Approximate values from a learned model for materials that may not exist (not first-principles results):

La3GaSe6 (space group Cmc21, No. 36), vacancy on the Se sublattice; ML-DD-RSH-CAM (remark: further charges may be stable); (+1/0) level relative to the valence band maximum 2.65 eV
AgInZrSe3 (space group Cmcm, No. 63), P-for-Se substitution; ML-HSE (remark: further charges may be stable); (+1/0) level relative to the valence band maximum 0.02 eV
BaPd2Se4 (space group P21/m), F on Se's site; ML-r²SCAN with HSE06 band edges (remark: further charges may be stable); (+1/0) level relative to the valence band maximum 0.32 eV
Ta3N5 (space group Cmcm, No. 63), C-for-N substitution; ML-r²SCAN with HSE06 band edges (remark: further charges may be stable); (+1/0) level relative to the valence band maximum 0.63 eV
BaNiO2 (space group Cmcm, No. 63), Ir-for-O substitution; ML-r²SCAN with HSE06 band edges (remark: further charges may be stable); (+1/0) level relative to the valence band maximum 0.81 eV
Ga2(SeO4)3 (space group R-3, No. 148), Br-for-Se substitution; ML-r²SCAN with HSE06 band edges (remark: further charges may be stable); (+1/0) level relative to the valence band maximum 2.87 eV
Na3Y2TiSe6 (space group P-3m1), Co on Y's site; ML-HSE (remark: further charges may be stable); (+1/0) level relative to the valence band maximum 0.01 eV
Ca5SrO6 (space group C2/m, No. 12), C-for-O substitution; ML-r²SCAN with HSE06 band edges (remark: further charges may be stable); (+1/0) level relative to the valence band maximum 2.16 eV
AgNO3 (space group R3c, No. 161), H interstitial; ML-DD-RSH-CAM (remark: further charges may be stable); (+1/0) level relative to the valence band maximum 2.60 eV
M-type HoTaO4, Co-for-Ta substitution; ML-r²SCAN with HSE06 band edges (remark: further charges may be stable; 4f levels left out); (+1/0) level relative to the valence band maximum 0.95 eV
Co4BeSe5 (space group I-4, No. 82), Cl-for-Se substitution; ML-HSE (remark: further charges may be stable); (+1/0) level relative to the valence band maximum 1.48 eV
Y6MoO12 (space group R-3), interstitial O; ML-HSE (remark: further charges may be stable); (+1/0) level relative to the valence band maximum 1.06 eV
La3ZnAlS7 (space group P63, No. 173), Cr-for-Zn substitution; ML-HSE (remark: further charges may be stable); (+1/0) level relative to the valence band maximum 1.61 eV
MnSnAsP (space group I212121, No. 24), vacancy on the Sn sublattice; ML-HSE (remark: further charges may be stable); (+1/0) level relative to the valence band maximum 0.27 eV
CsAgO (space group I4/mmm), Pt on Cs's site; ML-r²SCAN+rVV10 with HSE06 band edges (remark: further charges may be stable); (+1/0) level relative to the valence band maximum 0.88 eV
NiFe2O4 (space group Fd-3m), Cl on O's site; ML-HSE (remark: further charges may be stable); (+1/0) level relative to the valence band maximum 2.42 eV
K3Cd3As2P (space group P4/nmm), Cd on K's site; ML-r²SCAN+rVV10 with HSE06 band edges (remark: further charges may be stable); (+1/0) level relative to the valence band maximum 0.80 eV
RbKPt (space group P63/mmc), interstitial Pt; ML-HSE (remark: further charges may be stable); (+1/0) level relative to the valence band maximum 0.73 eV
Y3Au3Bi4 (space group I-43d, No. 220), Mg-for-Y substitution; ML-r²SCAN+rVV10 with HSE06 band edges (remark: further charges may be stable); (+1/0) level relative to the valence band maximum 0.05 eV
ordered In0.5Al0.5N (space group I-42d, No. 122), Sn-for-In substitution; ML-r²SCAN with HSE06 band edges (remark: further charges may be stable); (+1/0) level relative to the valence band maximum 2.56 eV
Si3N4 (space group P-43m), Cr on Si's site; ML-r²SCAN with HSE06 band edges (remark: further charges may be stable); (+1/0) level relative to the valence band maximum 1.21 eV
PbFCl-type LaSF, vacancy on the La sublattice; ML-r²SCAN with HSE06 band edges (remark: further charges may be stable); (+1/0) level relative to the valence band maximum 0.72 eV
Mg3ZnO4 (space group Pm-3m), O vacancy; ML-HSE (remark: further charges may be stable); (+1/0) level relative to the valence band maximum 2.40 eV
Ca3Mg2Mn3Fe2Re2O20 (space group P1, No. 1), Zn-for-Fe substitution; ML-r²SCAN with HSE06 band edges (remark: further charges may be stable); (+1/0) level relative to the valence band maximum 0.39 eV